Approximate values: calculated results with some random noise added.

Note that the approximate r2SCAN+rVV10 with HSE06 band edges valence band offset (film relative to the substrate) for the Ca<sub>2</sub>Ge(100)/ScVO<sub>4</sub>(110) heterojunction is 3.93 eV.
The electron barrier height shift that approximate r2SCAN (VASP, relaxed, cells: 2) assigns to P substituting for Si in plane 3 (site 3, 4 Si neighbors) at the a-Co<sub>0.50</sub>Si<sub>0.50</sub>/Si interface, sample 2 is -0.64 eV.
At the approximate r2SCAN (Ansatz, relaxing) level, the segregation energy per defect for a Σ3 twist (110) grain boundary in Mo with O in hole 1 and O in hole 2 and O for its roomy atom is about -1.9 eV.
Question: For Al(001)/B-terminated aluminium diboride-type HfB<sub>2</sub>(0001), what is the work of separation in approximate r2SCAN+rVV10? Answer: 3.89 J m-2.
As for an AlInN<sub>2</sub>(110) [wurtzite (10-10)]/MgF<sub>2</sub>(101) junction, the work of separation with approximate r2SCAN+rVV10 comes out at about 0.7 J m-2.
